LaPd3 on AlGaAs2(001) was studied in ML-DFT-r2SCAN, where its interface energy per unit area equals 0.1 J m⁻².